{"formula": "monoclinic SrGa4O7(100)/monoclinic Al2O3(100)", "xc": "ML-r²SCAN+rVV10", "remark": "this method failed a lab check", "work of separation [J/m²]": 1.49}
{"formula": "Ta2ZnPt", "sg": "P63/mmc", "case": "Zn migration by the vacancy mechanism, path: the easiest", "xc": "ML-r²SCAN on a learned potential's paths", "migration barrier [eV]": 0.84}
{"formula": "CuZn(110) contact to 1L Bi2Se3", "xc": "ML-r²SCAN+rVV10 with HSE06 band edges", "remark": "this method failed a lab check", "electron barrier [eV]": -0.81}
{"formula": "tetragonal SrAg9Mg2", "sg": "I41/amd, no. 141", "case": "(101) slab", "xc": "ML-DFT-PBEsol", "surface energy [J/m²]": 0.97}
{"formula": "triclinic SrMgCr(PO4)2", "sg": "P-1, no. 2", "case": "(11-3) slab, from the bulk band edges", "xc": "ML-r²SCAN+U", "ionization potential [eV]": 5.02}
{"formula": "monolayer h-BN on TiC(100)", "xc": "ML-r²SCAN+rVV10", "unrelaxed work of separation [J/m²]": 0.40}
{"formula": "bilayer Nb2PdTe6", "xc": "ML-r²SCAN+rVV10", "remark": "this method failed a lab check", "work of separation [J/m²]": 0.360}
{"formula": "orthorhombic TiRe8MoC10", "sg": "Fddd, no. 70", "case": "(110) slab", "xc": "ML-DFT-r2SCAN", "surface energy [J/m²]": 3.40}
{"formula": "tetragonal CsTi3O6", "sg": "P41, no. 76", "case": "(110) slab", "xc": "ML-DFT-r2SCAN", "adsorption energy of C by r2SCAN [eV]": 3.80}
{"formula": "MgHfO3", "sg": "R-3", "case": "(2-1-13) surface", "xc": "ML-DFT-r2SCAN", "ionization potential [eV]": 6.86}
{"formula": "tetragonal CaNiRuAs2", "sg": "I-4m2, no. 119", "xc": "ML-DFT-r2SCAN", "remark": "without LO-TO splitting", "top optical phonon [cm⁻¹]": 274}
{"formula": "L12 Ni3Si(111) contact to cubic GaN(100)", "xc": "ML-r²SCAN+rVV10 with HSE06 band edges", "remark": "this method failed a lab check", "electron barrier [eV]": 1.22}
{"formula": "tetragonal Cu3SnO5", "sg": "P4/ncc, no. 130", "case": "(001) slab, from the bulk band edges", "xc": "ML-DFT-r2SCAN", "ionization potential [eV]": 5.92}
{"formula": "fluorite CaF2(111)/cuprite Cu2O(111) interface", "xc": "ML-r²SCAN+rVV10 with HSE06 band edges", "valence offset (film less substrate) [eV]": -4.79}
{"formula": "cubic Y6Mg23Sn", "sg": "Fm-3m, no. 225", "xc": "ML-DFT-r2SCAN", "estimated band gap [eV]": 0.00}
{"formula": "tetragonal Zr2Mn2Cu8NiTe15", "sg": "P-4m2, no. 115", "xc": "ML-r²SCAN+rVV10", "bulk modulus [GPa]": 31.1}
{"formula": "NaLaSe2", "sg": "R-3m", "case": "(0001) surface, from the bulk band edges", "xc": "ML-r²SCAN+rVV10", "ionization potential [eV]": 4.07}
{"formula": "InAs/In0.6875Ga0.3125As0.8125Sb0.1875 heterojunction, pseudomorphic on GaSb(001)", "xc": "ML-HSE06 + spin-orbit coupling", "remark": "this method failed a lab check", "hole barrier from the first layer into the second [eV]": -0.21}
{"formula": "Bi(0001)/Y2SiO5(001) interface", "xc": "ML-r²SCAN+rVV10 with HSE06 band edges", "electron barrier [eV]": 3.65}
{"formula": "hexagonal K4GaAsN2", "sg": "P-6m2, no. 187", "xc": "ML-DFT-r2SCAN", "energy of formation [eV per atom]": -0.28}
{"formula": "cubic TlBaMnTaO6", "sg": "F-43m, no. 216", "case": "(100) slab", "xc": "ML-DFT-r2SCAN", "surface energy [J/m²]": 0.98}
{"formula": "orthorhombic Mg4Ti4InSb7Pt8", "sg": "Imm2, no. 44", "xc": "ML-DFT-r2SCAN", "energy of formation [eV per atom]": -0.86}
{"formula": "bcc Ta(110) contact to orthorhombic YF3(010)", "xc": "ML-r²SCAN+rVV10 with HSE06 band edges", "remark": "this method failed a lab check", "electron barrier [eV]": 3.26}
{"formula": "β-AlxIn1−xGaO3 (x = 0.75)/β-AlxIn1−xGaO3 (x = 0.5) heterojunction, pseudomorphic on β-In0.25Ga1.75O3(001)", "xc": "an ML model of a dielectric-dependent hybrid + spin-orbit coupling", "remark": "this method failed a lab check", "electron barrier from the first layer into the second [eV]": -0.40}
{"formula": "Cr(110) on GeO2(101) (rutile structure)", "xc": "ML-r²SCAN+rVV10", "remark": "this method failed a lab check", "work of separation [J/m²]": 3.24}
{"formula": "triclinic SrZn4S5", "sg": "P-1, no. 2", "xc": "ML-DFT-r2SCAN", "static permittivity": 11.7}
{"formula": "cubic RbBr(100)/monoclinic ZnSiO3(110)", "xc": "ML-r²SCAN+rVV10", "remark": "this method failed a lab check", "work of separation [J/m²]": 0.45}
{"formula": "Au", "case": "dilute Zn impurity", "xc": "ML-DFT-r2SCAN", "heat of solution from its element [eV]": -0.53}
{"formula": "cubic AuBi", "sg": "Fm-3m, no. 225", "case": "(001) slab", "xc": "ML-DFT-r2SCAN", "surface energy [J/m²]": 0.48}
{"formula": "rhombohedral NdHf3F15", "sg": "R3m, no. 160", "xc": "ML-DFT-r2SCAN", "energy of formation [eV per atom]": -3.92}
{"formula": "tetragonal VNi3(112) contact to rhombohedral ScBO3(10-14)", "xc": "ML-r²SCAN+rVV10 with HSE06 band edges", "remark": "this method failed a lab check", "electron barrier [eV]": 2.05}
{"formula": "monolayer PdS2 on PdTe2", "xc": "ML-r²SCAN+rVV10", "unrelaxed work of separation [J/m²]": 0.30}